Within ML-r²SCAN with HSE06's shift, amorphous ZrSiAlOx (Zr:Si:Al = 88:7:5) (remark: a learned potential made the glass; this method failed a lab check) is found to have a predicted Tauc gap of 5.15 eV.
CdS0.75Te0.25/GaAs on Zn0.125Cd0.875Se(001) was studied in ML-HSE06 + spin-orbit coupling (remark: this method failed a lab check), where its hole barrier from the first layer into the second equals -0.90 eV.
the Cr2Hf2KNaS8(100) surface (Pmn21) was studied in ML-DFT (r2SCAN), where its ionization potential equals 4.30 eV.
Au8Ni3Pd12Pt (R3m) was studied in ML-DFT-PBEsol, where its energy of formation equals -0.02 eV per atom.
Within ML-r²SCAN+rVV10, GaP (110) (F-43m) covered by Ga2O3 (100) (C2/m) (remark: this method failed a lab check) is found to have a work of separation of 0.41 J/m².
Within ML-r²SCAN+rVV10, K2S (111) (Fm-3m) covered by TiO2 (112) (I41/amd) (remark: this method failed a lab check) is found to have a work of separation of 0.32 J/m².
Within ML-DFT (r2SCAN), Zr2(CN2)N2 (P-3m1) (at 300 K) is found to have an isotopically pure lattice thermal conductivity of 4.3 W/(m K).
Within ML-r²SCAN+rVV10, bilayer SiTe2 (remark: this method failed a lab check) is found to have a work of separation of 0.296 J/m².